# Machine-learning estimates for materials that may not exist

Compound, Space group, Functional, Predicted bandgap [eV]
Ba(NbO)₂(PO₄)₂, P2₁/c, ML-r2SCAN+U, 1.49